Ga3Cu3W13SeS25 (P-1), at 300 kelvin by ML-r²SCAN => lattice thermal diffusivity α_L 2.17 mm²/s
LiCdAlTe3 (C222), at 300 kelvin by ML-r2SCAN+rVV10 => lattice thermal diffusivity α_L 2.79 mm²/s
Li2BaCa(PO4)2 (P-3), at 300 K by ML-r²SCAN => lattice thermal diffusivity α_L 0.94 mm²/s
Ba5As4 (Cmce), at 300 K by ML-r2SCAN+rVV10 => lattice thermal diffusivity α_L 0.84 mm²/s
LaAl(ScO3)2 (R-3), at 300 kelvin by ML-r²SCAN => lattice thermal diffusivity α_L 1.88 mm²/s
Sr2As3S (P1), at 300 kelvin by ML-r2SCAN+rVV10 => lattice thermal diffusivity α_L 1.18 mm²/s
Sr2Y2NiTe2O12 (R-3), at 300 kelvin by ML-r2SCAN+U => lattice thermal diffusivity α_L 1.01 mm²/s
NdAlTe3 (C2/m), at 300 kelvin by ML-r2SCAN+rVV10 => lattice thermal diffusivity α_L 1.34 mm²/s
Ag3AsS4 (Pmn21), at 300 kelvin by ML-r²SCAN => lattice thermal diffusivity α_L 0.280 mm²/s
RaC2O2N2 (R-3c), at 300 kelvin by ML-r²SCAN => lattice thermal diffusivity α_L 0.79 mm²/s
BaAl2Ge2O8 (P-3), at 300 kelvin by ML-r²SCAN => lattice thermal diffusivity α_L 1.94 mm²/s
Li2AgVS4 (Fddd), at 300 kelvin by ML-r2SCAN+rVV10 => lattice thermal diffusivity α_L 0.56 mm²/s
Ag6ZrO4(SO4) (I41/amd), at 300 K by ML-r²SCAN => lattice thermal diffusivity α_L 0.51 mm²/s
Ce3FeSbS7 (P63), at 300 kelvin by ML-r²SCAN => lattice thermal diffusivity α_L 0.49 mm²/s
ErBi2O4I (P4/mmm), at 300 kelvin by ML-r²SCAN => lattice thermal diffusivity α_L 2.82 mm²/s
Mg3(BO3)(PO4) (Cmc21), at 300 kelvin by ML-r²SCAN => lattice thermal diffusivity α_L 1.66 mm²/s
Al9Cr3InNi2O20 (Pm), at 300 kelvin by ML-r2SCAN+U => lattice thermal diffusivity α_L 2.99 mm²/s
Fr4Co3F10 (P-1), at 300 K by ML-r2SCAN+U => lattice thermal diffusivity α_L 0.45 mm²/s
HgGeF6 (C2/c), at 300 kelvin by ML-r²SCAN => lattice thermal diffusivity α_L 0.58 mm²/s
CaMnTeO6 (P312), at 300 K by ML-r2SCAN+U => lattice thermal diffusivity α_L 5.5 mm²/s
Ca3GaSiRhO8 (R-3c), at 300 K by ML-r²SCAN => lattice thermal diffusivity α_L 1.00 mm²/s
KEu(SO4)2 (P-1), at 300 kelvin by ML-r²SCAN => lattice thermal diffusivity α_L 0.60 mm²/s
SrTm2O4 (Cmcm), at 300 kelvin by ML-r²SCAN => lattice thermal diffusivity α_L 3.80 mm²/s
BaNi(SeO4)2 (R-3), at 300 kelvin by ML-r2SCAN+U => lattice thermal diffusivity α_L 1.17 mm²/s
Cd2AlCr3S8 (R-3m), at 300 K by ML-r²SCAN => lattice thermal diffusivity α_L 6.1 mm²/s
La3Gd5O12 (I212121), at 300 K by ML-r²SCAN => lattice thermal diffusivity α_L 3.12 mm²/s
K2Te3 (Cmc21), at 300 kelvin by ML-r2SCAN+rVV10 => lattice thermal diffusivity α_L 0.56 mm²/s
Na2GaGe2S6 (P21), at 300 kelvin by ML-r2SCAN+rVV10 => lattice thermal diffusivity α_L 0.44 mm²/s
NiIrSbO6 (Pna21), at 300 kelvin by ML-r2SCAN+U => lattice thermal diffusivity α_L 6.2 mm²/s
CsPu(PO4)2 (P-3), at 300 kelvin by ML-r2SCAN+U => lattice thermal diffusivity α_L 1.01 mm²/s
CaSrAg2P2 (P-3m1), at 300 K by ML-r2SCAN+rVV10 => lattice thermal diffusivity α_L 1.61 mm²/s
ZnSbP (Pm), at 300 kelvin by ML-r²SCAN => lattice thermal diffusivity α_L 3.44 mm²/s